Estimated by a model fitted to DFT

Crystal  Case  Functional  E_bind (positive means attraction) for (V_Hf–Crᵢ)[3-] from V_Hf[4-] + Crᵢ[+] [eV]
monoclinic HfO₂  V_Hf-Crᵢ complex  ML-estimated DFT-HSE06  3.23